Properties predicted by machine learning for materials that may not exist (not simulated directly):

ML-r2SCAN+U and HSE06 run on magnesium chromate(VI) (#63) finished: total IR intensity = 3743 km/mol
ML-r2SCAN+rVV10 and r2SCAN run on Zn3Se2S (#9) finished: total IR intensity = 1197 km/mol
ML-r2SCAN+rVV10 and r2SCAN run on GeCa4Se5 (#139) finished: total IR intensity = 3983 km/mol
ML-r2SCAN+rVV10 and r2SCAN run on silver bismuth ditelluride (#31) finished: total IR intensity = 808 km/mol
ML-DFT (r2SCAN) run on Tl2GaH2F3 (#10) finished: total IR intensity = 4305 km/mol
ML-r2SCAN+rVV10 and r2SCAN run on Cs3La2CeSe6 (P3m1) finished: total IR intensity = 2220 km/mol
ML-r2SCAN+rVV10 and r2SCAN run on BaCaMgP2 (#36) finished: total IR intensity = 2684 km/mol
ML-DFT (r2SCAN) run on MgP2 (#98) finished: total IR intensity = 722 km/mol
ML-DFT (r2SCAN) run on BaZn2F6 (#162) finished: total IR intensity = 1915 km/mol
ML-r2SCAN+rVV10 and r2SCAN run on Pb2BaO3 (#164) finished: total IR intensity = 5304 km/mol
ML-r2SCAN+rVV10 and r2SCAN run on KNdGeS4 (#4) finished: total IR intensity = 1829 km/mol
ML-DFT (r2SCAN) run on CsHgF3 (#221) finished: total IR intensity = 1093 km/mol
ML-DFT (r2SCAN) run on Mg(ClO3)2 (#4) finished: total IR intensity = 4284 km/mol
ML-r2SCAN+U and HSE06 run on MnInF3 (P-1) finished: total IR intensity = 1520 km/mol
ML-r2SCAN+rVV10 and r2SCAN run on Mn2CrSi4Te7S2 (#1) finished: total IR intensity = 4021 km/mol
ML-DFT (r2SCAN) run on BaGa2Si2O8 (#15) finished: total IR intensity = 8182 km/mol
ML-r2SCAN+rVV10 and r2SCAN run on KPb5LuO12 (#12) finished: total IR intensity = 12696 km/mol
ML-DFT (r2SCAN) run on Mg3Mn2ZrN6 (#12) finished: total IR intensity = 19621 km/mol
ML-r2SCAN+U and HSE06 run on Ba2BiCoO5 (P21/c) finished: total IR intensity = 6959 km/mol
ML-DFT (r2SCAN) run on Ba3Sr3Mo2N8 (#148) finished: total IR intensity = 15872 km/mol
ML-DFT (r2SCAN) run on Mg3Ge3As2P3N (P1) finished: total IR intensity = 5439 km/mol
ML-r2SCAN+U and HSE06 run on Ca4Mn3O3(NbO3)3(CO3) (#173) finished: total IR intensity = 28179 km/mol
ML-r2SCAN+rVV10 and r2SCAN run on Bi3AuSe6 (P21) finished: total IR intensity = 2980 km/mol
ML-DFT (r2SCAN) run on Cs2SrF4 (#139) finished: total IR intensity = 1247 km/mol
ML-r2SCAN+U and HSE06 run on GeO(OH) (#62) finished: total IR intensity = 4840 km/mol
ML-DFT (r2SCAN) run on Be8ZnN6 (#193) finished: total IR intensity = 16773 km/mol
ML-r2SCAN+rVV10 and HSE06 run on NbP2S6 (#1) finished: total IR intensity = 4256 km/mol
ML-r2SCAN+U and HSE06 run on Bi2CoMnO6 (#5) finished: total IR intensity = 10071 km/mol
ML-r2SCAN+rVV10 and r2SCAN run on PAsTe3 (#11) finished: total IR intensity = 3656 km/mol
ML-r2SCAN+U and HSE06 run on Ba4NiRe2O12 (#166) finished: total IR intensity = 17619 km/mol
ML-r2SCAN and HSE06 run on Al4MnOSe6 (#186) finished: total IR intensity = 5703 km/mol
ML-r2SCAN+rVV10 and r2SCAN run on Ti2BiIO5 (#129) finished: total IR intensity = 13246 km/mol